Surrogate-model predictions for possibly hypothetical materials (not simulated directly).

Mn3PaO6 [P1], (110) surface by ML-r²SCAN -> ionization potential 4.5 eV